Predictions of a model fitted to DFT for materials that may not exist (not first-principles results):

ZrWCo2Si2 (P-4m2, No. 115) (temperature: 300) was studied in ML-r2SCAN meta-GGA, where its r2SCAN-BTE orientationally averaged lattice thermal conductivity at room temperature in the isotopically pure limit equals 25.9 W m⁻¹ K⁻¹.